# Output of a DFT surrogate for possibly hypothetical materials (not calculations)

ML-r2SCAN run on ScCu2Si [C2/c] finished: estimated bandgap = 0.00 eV
ML-r2SCAN+U run on Ga(PoO3)F [P-1, No. 2], at a temperature of 300 K finished: lattice thermal conductivity without isotope scattering = 4.1 W m⁻¹ K⁻¹